# Approximate values from a learned model for real and hypothetical materials

Calculations on the Sc(0001)/Li2SiO3(100) interface with ML-r2SCAN+rVV10 (remark: this method failed a lab check) yield an interfacial work of separation of 0.92 J m-2.
Calculations on the (100) Hf6ZnCa2 surface (Fmmm, no. 69) with ML-GGA-PBEsol yield an E_surf of 1.18 J m-2.
With ML-RPBE, we obtain for the (114) BaTi8NbGa26WO5 surface (I4mm, no. 107) an adsorption energy of atomic oxygen at the GGA-RPBE level of -0.92 eV.
With ML-r2SCAN+rVV10, we obtain for the point defect Va_Cl^× in Na2(BH4)Cl (I-42m, no. 121) (Cl-rich limit) an E_f of 4.81 eV.
With ML-r2SCAN+U and HSE06, we obtain for Ba3Hf2MoO9 (C2/m) an ε_inf of 4.66.
With ML-r2SCAN+rVV10, we obtain for amorphous Mg51Y46Ge3 oxide (remark: a learned potential made the glass) a density of 4.25 g/cc.
Calculations on CeAgIrZn (F-43m, no. 216) with ML-r2SCAN meta-GGA yield an estimated energy band gap of 0.00 eV.
With ML-r2SCAN+rVV10, we obtain for Li2Se2O5 (P2_1/c, no. 14) (remark: without LO-TO splitting) a highest phonon wavenumber at q = 0 (without LO–TO splitting) of 875 1/cm.
Calculations on the interface of Ge with In0.3125Al0.6875P (substrate: GaAs(001)) with ML-HSE06 + SOC (remark: this method failed a lab check) yield a valence band step from In0.3125Al0.6875P to Ge of 1.40 eV.
Calculations on Cmc21 Bi2SiO5(110) on Pnna GeAsSe(001) with ML-r2SCAN+rVV10 with HSE06 band edges yield a valence band step from GeAsSe to Bi2SiO5 of -0.02 eV.
Calculations on the (211) Rb2LiInF6 surface (Fm-3m, no. 225) with ML-r2SCAN meta-GGA yield a VBM depth below vacuum of 7.62 eV.
Calculations on LaScAg2Au4 (R-3m) with ML-r2SCAN meta-GGA yield a free-carrier plasma frequency of 4.41 eV.